Rough figures, taken from calculations and perturbed at random

| Compound | Space group | Case | Method | Remark | Result |
|---|---|---|---|---|---|
| h-BN | P63/mmc | Al on B's site next to C on N's site | approximate HSE06 | - | transition level above valence band (+1/0) 0.86 eV |
| monoclinic ordered Hf$_{0.5}$Zr$_{0.5}$O$_2$ | Pc, monoclinic | ($\mathrm{Y_{Hf}}$ + $\mathrm{La_{Hf}}$) complex, an ordered alloy | approximate HSE06 | - | transition level above valence band (0/-2) 0.89 eV |
| rocksalt magnesium monoxide | - | ($\mathrm{v_{Mg}}$ + $\mathrm{Ti_{Mg}}$) complex | approximate HSE06 | - | binding energy (positive if they attract) (Ti_Mg(0) + v_Mg(-2) → Ti_Mg–v_Mg(-2)) 0.27 eV |
| diamond-cubic germanium | Fd$\bar{3}$m, cubic | ($\mathrm{S_{Ge}}$ + $\mathrm{C_{Ge}}$) complex | approximate HSE06 | - | binding energy (positive if they attract) (C_Ge(0) + S_Ge(0) → C_Ge–S_Ge(0)) 0.72 eV |
| SiC | P63mc | N migration by the vacancy mechanism, 4H, on Si's site, paired with a vacancy of Si, charge -2, unpaired electrons: 1 | approximate r²SCAN | - | migration barrier (within the (0 0 1) plane) 5.65 eV |
| cubic Y2O3 | Ia-3 | N on O's site next to Si on Y's site | approximate HSE06 | - | transition level above valence band (+1/0) 2.59 eV |
| hafnon (hafnium(IV) silicate) | - | ($\mathrm{P_{Si}}$ + $\mathrm{La_{Hf}}$) complex | approximate HSE06 | - | transition level above valence band (0/-2) 5.77 eV |
| diamond (carbon) | - | ($\mathrm{v_{C}}$ + $\mathrm{Si_{C}}$) complex | approximate HSE06 | - | transition level above valence band (0/-1) 1.71 eV |
| rhombohedral lithium metatantalate | - | interstitial vanadium diffusion, net charge +5 | approximate r²SCAN | The lowest form's or the saddle's largest moves, in the smaller cell and then in HSE06, add up to over 0.8 Å, so HSE06's value is less sure | migration barrier (in all three dimensions) 3.37 eV |
| wurtzite aluminium nitride | P6$_3$mc, hexagonal | ($\mathrm{Hf_{Al}}$ + $\mathrm{Ca_{Al}}$) complex | approximate HSE06 | - | transition level above valence band (0/-1) 5.61 eV |
| elemental silicon-I | - | ($\mathrm{Se_{Si}}$ + $\mathrm{S_{Si}}$) complex | approximate HSE06 | - | binding energy (positive if they attract) (S_Si(+1) + Se_Si(+1) → S_Si–Se_Si(+2)) 2.16 eV |
| θ-aluminum(III) oxide | - | interstitial K diffusion, singly positive | approximate HSE06 | - | migration barrier (along [0 1 0]) 0.94 eV |
| zincblende gallium monophosphide | F$\bar{4}$3m, cubic | ($\mathrm{Cd_{Ga}}$ + $\mathrm{Cd_{Ga}}$) complex | approximate HSE06 | - | binding energy (positive if they attract) (Cd_Ga(-1) + Cd_Ga(-1) → Cd_Ga–Cd_Ga(-2)) -0.42 eV |
| molybdenite (moly disulfide) | P6$_3$/mmc, hexagonal | ($\mathrm{Ta_{Mo}}$ + $\mathrm{C_{S}}$) complex | approximate HSE06 | - | transition level above valence band (-1/-2) 0.89 eV |
| ordered zincblende Si$_{0.5}$Ge$_{0.5}$ | - | interstitial N diffusion, singly negative | approximate r²SCAN | - | migration barrier (in all three dimensions) 1.15 eV |
| monoclinic zirconium(IV) oxide | - | ($\mathrm{F_{O}}$ + $\mathrm{Cl_{O}}$) complex | approximate HSE06 | - | binding energy (positive if they attract) (Cl_O(-1) + F_O(0) + e⁻ → Cl_O–F_O(-2)) 0.3 eV |
| fluorite-type calcium difluoride | - | $\mathrm{v_{Ca}}$-mediated $\mathrm{Sn_{Ca}}$ diffusion, net charge 0 | approximate r²SCAN | - | migration barrier (in all three dimensions) 1.62 eV |
| m-hafnium(IV) oxide | - | ($\mathrm{O_{i}}$ + $\mathrm{Si_{Hf}}$) complex | approximate HSE06 | - | binding energy (positive if they attract) (Si_Hf(0) + O_i(+1) → Si_Hf–O_i(+1)) 1.01 eV |
| alpha-quartz silicon(IV) oxide | - | ($\mathrm{v_{Si}}$ + $\mathrm{Ge_{Si}}$) complex | approximate HSE06 | Ge_Si–v_Si(-2) can rearrange into a lower defect; Ge_Si–v_Si(-2) may not be converged; Ge_Si–v_Si(-4) has rearranged away from the named sites; Ge_Si–v_Si(-4) may not be converged; Ge_Si–v_Si can rearrange into a lower defect | transition level above valence band (-2/-4) 6.18 eV |
| 2H-tungsten(IV) sulfide | - | ($\mathrm{Re_{W}}$ + $\mathrm{C_{S}}$) complex | approximate HSE06 | the donor level of Re_W is probably too deep | binding energy (positive if they attract) (between neutral defects) 1.33 eV |
| anatase titanium(IV) oxide | I4$_1$/amd, tetragonal | ($\mathrm{v_{O}}$ + $\mathrm{N_{O}}$) complex | approximate HSE06 | N_O–v_O(+7) may not be converged; N_O–v_O(+1) is lower with its parts further apart; a level of N_O–v_O may be missing | transition level above valence band (+7/+1) 1.93 eV |
| wurtzite gallium mononitride | - | interstitial Mo diffusion, triply positive, unpaired electrons: 3 | approximate r²SCAN | If the spin changes on the way, to 1 unpaired electrons, the barrier in r2SCAN could be as low as 1.70 eV; If the spin changes on the way, to 1 unpaired electrons, the barrier in HSE06 could be as low as 1.93 eV | migration barrier (within the (0 0 1) plane) 1.43 eV |
| sinoite (disilicon dinitride oxide) | - | ($\mathrm{P_{Si}}$ + $\mathrm{C_{N}}$) complex | approximate HSE06 | - | binding energy (positive if they attract) (C_N(0) + P_Si(+1) → C_N–P_Si(+1)) 0.18 eV |
| cubic diindium trioxide | - | ($\mathrm{H_{i}}$ + $\mathrm{Zn_{In}}$) complex | approximate HSE06 | - | binding energy (positive if they attract) (Zn_In(0) + H_i(+1) → Zn_In–H_i(+1)) 0.66 eV |
| CuAu-type In$_{0.5}$Ga$_{0.5}$As | - | ($\mathrm{S_{As}}$ + $\mathrm{Be_{Ga}}$) complex, an ordered alloy | approximate HSE06 | - | binding energy (positive if they attract) (Fermi level at the valence band's top) 0.49 eV |
| hexagonal La2O3 | P-3m1 | Hf on La's site next to Y on La's site | approximate HSE06 | a level of Hf_La(0) may be missing | binding energy (positive if they attract) (between neutral defects) -0.43 eV |
| zincblende zinc monoselenide | - | ($\mathrm{v_{Zn}}$ + $\mathrm{Al_{Zn}}$) complex | approximate HSE06 | - | transition level above valence band (0/-1) 0.79 eV |
| Ir | Fm-3m | C migration by the interstitial mechanism, fcc | approximate r²SCAN | - | migration barrier (in all three dimensions) 1.29 eV |
| ZnTe | F-43m | Cd migration by the vacancy mechanism, zinc-blende, on Zn's site, paired with a vacancy of Zn, charge -2 | approximate HSE06 | - | migration barrier (in all three dimensions) 1.27 eV |
| cuprite (red copper oxide) | - | ($\mathrm{H_{i}}$ + $\mathrm{Cl_{O}}$) complex | approximate HSE06 | the host may rearrange around Cl_O(-1) | binding energy (positive if they attract) (Cl_O(-1) + H_i(0) → Cl_O–H_i(-1)) 1.04 eV |
| rhombohedral lanthanum aluminium oxide | - | interstitial Co diffusion, singly positive | approximate HSE06 | At the highest saddle the closed shell isn't the lowest electronic state; If the spin changes on the way, to 2 unpaired electrons, the barrier in r2SCAN could be as low as 1.99 eV; If the spin changes on the way, to 2 unpaired electrons, the barrier in HSE06 could be as low as 1.74 eV | migration barrier (along [1 2 -1]) 2.77 eV |
| monoclinic indium gallium zinc oxide | P2/m, monoclinic | ($\mathrm{H_{i}}$ + $\mathrm{v_{O}}$) complex, an ordered alloy | approximate HSE06 | v_O–H_i(+3) may not be converged | transition level below conduction band (+3/+1) 0.92 eV |